Surrogate-model predictions

crystal	theory	remark	ideal work of separation [J m-2]
lanthanum fluorosulfide (101) (P4/nmm)/scandium(III) telluride (001) (Fddd) interface	ML-r2SCAN+rVV10	-	0.67
Ti$_3$AlN(110) (Pm$\bar{3}$m)/Pd$_7$Se$_2$(001) (P2$_1$/c) interface	ML-r2SCAN+rVV10	-	4.26
trivanadium silicide (100) (Pm$\bar{3}$n)/trimolybdenum silicide (100) (Pm$\bar{3}$n) interface	ML-r2SCAN+rVV10	-	5.12
Fm-3m La(111) on P42/mnm TaO2(100)	ML-r2SCAN+rVV10	-	1.97
Y$_5$Ge$_3$(10$\bar{1}$0) (P6$_3$/mcm)/potassium chloride (100) (Fm$\bar{3}$m) interface	ML-r2SCAN+rVV10	this method failed a lab check: work of separation	0.57
Mn$_3$Ga(001) (I4/mmm)/calcium oxide (100) (Fm$\bar{3}$m) interface	ML-r2SCAN+rVV10	this method failed a lab check: work of separation	1
pentatitanium trisilicide (10$\bar{1}$0) (Mn5Si3 structure) covered by iron(110)	ML-r2SCAN+rVV10	this method has passed no lab check, and failed one on pairs that react	4.52
CuAu$_3$(110) (Pm$\bar{3}$m)/platinum silicide (011) (Pnma) interface	ML-r2SCAN+rVV10	-	2.49
I4/mmm TaNi2(110) on P-3m1 Sc2C(0001)	ML-r2SCAN+rVV10	-	3.49
SrHg(110) (Pm$\bar{3}$m)/Sr$_3$Sn$_2$O$_7$(100) (Cmcm) interface	ML-r2SCAN+rVV10	this method failed a lab check: work of separation	0.7
NbPd$_3$(112) (I4/mmm)/La$_4$Ti$_3$O$_{12}$(0001) (R$\bar{3}$) interface	ML-r2SCAN+rVV10	this method failed a lab check: work of separation	1.7
tungsten(110) (Im$\bar{3}$m)/rubidium hexachloroplatinate (100) (Fm$\bar{3}$m) interface	ML-r2SCAN+rVV10	this method failed a lab check: work of separation	0.48
chrome carbide (001) (Pnma)/lithium bromide (100) (Fm$\bar{3}$m) interface	ML-r2SCAN+rVV10	this method failed a lab check: work of separation	0.61
LaPd$_3$(110) (Pm$\bar{3}$m)/YIr$_2$(110) (Fd$\bar{3}$m) interface	ML-r2SCAN+rVV10	-	3.66
Bi$_2$In$_4$S$_9$(100) (P2$_1$/m)/gallium phosphide (110) (F$\bar{4}$3m) interface	ML-r2SCAN+rVV10	-	0.69
lanthanum oxyorthosilicate (100) (X1 oxyorthosilicate structure) covered by tungsten(110)	ML-r2SCAN+rVV10	this method failed a lab check: a work of adhesion's change between two substrates	1.4
Ag(001) on YF3(111) (β-YF3 structure)	ML-r2SCAN+rVV10	this method failed a lab check: a work of adhesion's change between two substrates	0.48
R-3m As(0001) on F-43m AlP(111)A	ML-r2SCAN+rVV10	this method failed a lab check: work of separation	0.97
hafnium carbide (100) (Fm$\bar{3}$m)/Sr$_2$Nb$_5$O$_9$(001) (P4/mmm) interface	ML-r2SCAN+rVV10	-	1.24
CoGa$_3$(001) (P4$_2$/mnm)/platinum manganese (001) (P4/mmm) interface	ML-r2SCAN+rVV10	-	3.54
nickel disilicide (111) (Fm$\bar{3}$m)/tantalum ditelluride (20$\bar{1}$) (C2/m) interface	ML-r2SCAN+rVV10	-	0.71
P63/mmc Ti2AlN(0001) on Pm-3m NbRh3(100)	ML-r2SCAN+rVV10	-	5.73
Cmcm NiB(010) on Fdd2 Sr3P4(010)	ML-r2SCAN+rVV10	this method failed a lab check: work of separation	1.25
niobium-germanium(100) (Pm$\bar{3}$n)/hafnium dihydride (101) (I4/mmm) interface	ML-r2SCAN+rVV10	-	2.79
thulium(10$\bar{1}$0) (P6$_3$/mmc)/lanthanum oxyfluoride (101) (P4/nmm) interface	ML-r2SCAN+rVV10	this method failed a lab check: work of separation	1.61
potassium fluoride (100) (Fm$\bar{3}$m)/indium monosulfide (100) (Pnnm) interface	ML-r2SCAN+rVV10	-	0.17
PdCoO$_2$(01$\bar{1}$2) (R$\bar{3}$m)/Pt$_6$Si$_5$(001) (P2$_1$/m) interface	ML-r2SCAN+rVV10	-	2.85
TbHg(110) (Pm$\bar{3}$m)/CaGe$_2$O$_5$(10$\bar{1}$) (P$\bar{1}$) interface	ML-r2SCAN+rVV10	this method failed a lab check: work of separation	2.62
P4/mbm V3B2(110) on P4/nmm BiOBr(001)	ML-r2SCAN+rVV10	this method failed a lab check: work of separation	0.94
molybdenum mononitride (11$\bar{2}$0) (P6$_3$mc)/potassium telluride (111) (Fm$\bar{3}$m) interface	ML-r2SCAN+rVV10	this method failed a lab check: work of separation	1.07
hafnium oxide (110) (polar orthorhombic hafnia structure) covered by gold(111)	ML-r2SCAN+rVV10	this method failed a lab check: a work of adhesion's change between two substrates	1.03
titanium diselenide (0001) (P$\bar{3}$m1)/ruthenium aluminide (111) (Pm$\bar{3}$m) interface	ML-r2SCAN+rVV10	-	2.06